Machine-learning estimates, not calculations

| Compound | Symmetry | System | Functional | Remark | Result |
|---|---|---|---|---|---|
| zinc-blende BAs | - | nearest-neighbour pair of Cu occupying one B site and one Li atom in an interstitial position | surrogate HSE06 | shallow levels aren't counted | +1/0 level, VBM-referenced 0.05 eV |
| 3C-SiC | - | S on the Si site beside P at a Si site | surrogate HSE06 | shallow levels aren't counted | transition level above valence band (+2/+1) 1.37 eV |
| α-quartz SiO2 | P3221 | complex of a single As atom replacing O and an extra H atom between lattice sites at nearest-neighbour separation | ML-predicted HSE06 | - | E_B (neutral) 4.63 eV |
| diamond-cubic Ge | - | substitutional Sb on the Ge site and Ag occupying one Ge site on neighbouring sites | ML-HSE06 | - | binding energy evaluated at mid-gap 0.66 eV |
| wurtzite GaN | P63mc | single Ni interstitial next to the Ga monovacancy | ML-estimated HSE06 | - | energy gain upon v_Ga(-2) + Ni_i(+1) → v_Ga–Ni_i(-1) 4.08 eV |
| monoclinic HfO2 | - | interstitial H next to interstitial Li | ML-HSE06 | shallow levels aren't counted | +2/0 ionization level above the VBM 3.71 eV |
| bixbyite In2O3 | Ia-3 | As substituting for In next to Na replacing an In atom | surrogate HSE06 | - | binding energy of the +1 complex 1.46 eV |
| sapphire (Al2O3) | - | defect pair of vanadium at an interstitial site and aluminum-site sodium | estimated HSE06 hybrid DFT | - | Eb (positive if bound) for (Na_Al-vanadium_i)′ from Na_Al′′ + vanadium_i• 1.35 eV |
| silicon | - | single Li interstitial as a nearest neighbour of Li at an interstitial site | surrogate HSE06 | - | neutral-state association energy -0.03 eV |
| wurtzite ZnO | - | nearest-neighbor pair of a Mo_Zn substitution and indium replacing a zinc atom | ML-estimated HSE06 | shallow levels aren't counted | +3/+2 charge-state transition energy above the VBM 1.42 eV |
| CuAu-I ordered InGaAs2 | P-4m2 | molybdenum replacing a gallium atom beside chlorine replacing an arsenic atom, an ordered alloy | ML-estimated HSE06 | shallow levels aren't counted | ε(+1/0) above the valence band maximum 0.63 eV |
| SnO2 | P42/mnm | interstitial Ti atoms in the +1 charge state, rutile | estimated r2SCAN | - | rate-limiting migration barrier 1.05 eV |
| quartz-type GeO2 | - | nearest-neighbour configuration of Ca substituting for Ge and the F interstitial | ML-HSE06 | shallow levels aren't counted | E(-2/-3) − E_VBM 3.83 eV |
| bulk hexagonal BN | - | Cr on interstitial sites, q = 0 | ML-predicted r2SCAN | - | activation energy for migration 0.34 eV |
| zinc-blende GaAs | - | interstitial Mn beside Si substituting for As | ML-HSE06 | shallow levels aren't counted | position of the +1/0 level above the VBM 0.69 eV |
| anatase TiO2 | - | interstitial Pt atoms [0] | surrogate HSE06 | - | migration enthalpy 1.27 eV |
| beta-Si3N4 | P63/m | C on Si's site next to Zr on Si's site | estimated HSE06 | - | energy released by the reaction C_Si(-2) + Zr_Si(0) → C_Si–Zr_Si(-2) 1.83 eV |
| hafnon, HfSiO4 | - | nearest-neighbor pair of a V_Si vacancy and Mg substituting for Si | ML-estimated HSE06 | - | binding energy evaluated at the valence band's top 1.24 eV |
| zinc-blende ZnS | - | one B atom in place of a host Zn atom in the first coordination shell of a single Zn vacancy | estimated HSE06 | - | binding energy associated with B_Zn(+1) + v_Zn(-2) → B_Zn–v_Zn(-1) 1.15 eV |
| GaSb | - | Ga-site Ca with an adjacent Ga vacancy in the -4 charge state, zinc-blende | estimated r2SCAN | - | hopping barrier for long-range diffusion 2.14 eV |
| beta-Ga2O3 | C2/m | Li_Ga-O_i complex | surrogate HSE06 | - | binding energy associated with Li_Ga(-2) + O_i(0) → Li_Ga–O_i(-2) 0.6 eV |
| zinc-blende SiGe | F-43m | 1NN complex of one F atom in an interstitial position with Au on the Si sublattice, an ordered alloy | ML-HSE06 | shallow levels aren't counted | transition level below conduction band (0/-1) 0.58 eV |
| wurtzite AlN | - | Hf on Al's site next to Na on Al's site | ML-predicted HSE06 | shallow levels aren't counted | +1/0 thermodynamic level below the CBM 4.8 eV |
| rock-salt ZrN | - | Pt(Zr) diffusing via V(Zr) | estimated r2SCAN | - | diffusion barrier 3.57 eV |
| cubic diamond (C) | - | complex of O at an interstitial site and Mg substituting for C at nearest-neighbour separation | surrogate HSE06 | - | binding energy of the +1 complex 3.89 eV |
| tetragonal ZrO2 | - | Si_i, q = 0 | ML-predicted r2SCAN | - | migration enthalpy 1.32 eV |
| zinc-blende ZnSe | - | Sn atom occupying a Zn site next to interstitial H | ML-HSE06 | - | binding energy (positive if they attract) (Sn_Zn(+2) + H_i(+1) → Sn_Zn–H_i(+3)) -0.73 eV |
| tetragonal SrTiO3 | I4/mcm | single Sc atom replacing Ti paired with substitutional Zn on the Sr site at nearest-neighbour distance | surrogate HSE06 | - | binding energy for Sc_Ti(-1) + Zn_Sr(+1) → Sc_Ti–Zn_Sr(0) 0.12 eV |
| cuprite Cu2O | - | 1NN complex of the Cu_O substitutional defect with one Ag atom in place of a host Cu atom | estimated HSE06 | shallow levels aren't counted | +3/+2 level, VBM-referenced 0.35 eV |
| hexagonal La2O3 | - | interstitially diffusing Pt carrying total charge +1 | ML-r2SCAN | - | migration barrier 1.08 eV |
| Si2N2O | Cmc21 | Fe on Si's site next to Y on Si's site | ML-predicted HSE06 | - | complex binding energy, Fe_Si(0) + Y_Si(+1) → Fe_Si–Y_Si(+1) 0.8 eV |
| bixbyite Y2O3 | - | Lu_Y substitution paired with a N atom occupying an O site | ML-estimated HSE06 | shallow levels aren't counted | thermodynamic 0/-1 level above the valence band 2.46 eV |